Learned estimates of DFT results for known or invented materials (not calculations)

| crystal | space group | case | method | remark | result |
|---|---|---|---|---|---|
| Zr3NbBi | Imm2 | - | ML-r2SCAN | - | resistivity ρ at 300 K 96 micro-ohm cm |
| monoclinic Y4Co2Ga5 | P2/m | - | ML-r2SCAN | - | estimated Eg 0.00 eV |
| orthorhombic Y4In9Cu7Au7 | Imm2 | - | ML-r2SCAN | - | plasma frequency 4.01 eV |
| monoclinic Na4Nb2S11 | C2 | - | ML-r2SCAN+rVV10 | - | lattice contribution to the thermal conductivity at 300 K (directional average, single isotope per element, r2SCAN + BTE) 0.61 W/m·K |
| Sr3ZnSb2O9 | C2/m | - | ML-r2SCAN | - | average electron effective mass 0.32 m_e |
| amorphous Sb33S43Te24 | - | - | ML-r2SCAN with HSE06's shift | a learned potential made the glass; this method failed a lab check | estimated band gap energy by the Tauc method 1.05 eV |
| InxAl1−xP (x = 0.5625)/HgxCd1−xS (x = 0.3125) heterojunction, (110) orientation, at the in-plane lattice constant of In0.45Ga0.55As | - | - | ML-HSE06 with spin–orbit coupling | this method failed a lab check | valence-band edge of the first layer above that of the second layer 0.51 eV |
| HfSn on CdZnTe2(001) | - | - | ML-r2SCAN | - | interfacial energy γ 0.37 J m-2 |
| tetragonal Hf2VGe2 | P4/mbm | - | ML-r2SCAN | - | average linear thermal expansivity at T = 300 K 8.3 ppm/K |
| YCu5(10-10) (P6/mmm) on LaAlO3(110) (Pm-3m) | - | - | ML-r2SCAN+rVV10 | this method failed a lab check | separation work 1.82 J m-2 |
| trigonal HfP2O6F2 | P-3m1 | - | ML-r2SCAN+rVV10 | without LO-TO splitting | highest Γ-point phonon frequency 1207 cm^-1 |
| orthorhombic Ni2PtO4 | Pbca | - | ML-r2SCAN | - | elastic shear modulus 75 GPa |
| Li2MgGeTe4 | I-4 | - | ML-HSE06+D3 | - | estimated Eg 1.86 eV |
| monoclinic Cs2Cu2As4W2S11 | P21/m | - | an ML model of an optimally tuned hybrid with spin-orbit coupling | - | estimated Eg 2.64 eV |
| trigonal CsRbBiF6 | P-31c | - | ML-GW (G0W0@HSE06) | - | estimated Eg 4.30 eV |
| orthorhombic GeSe2 (germanium diselenide) | Fdd2 | aluminum substituting for germanium, in the growth that favours it most | ML-r2SCAN+rVV10 with HSE06 band edges | further charges may be stable | formation energy with the Fermi level at midgap 0.29 eV |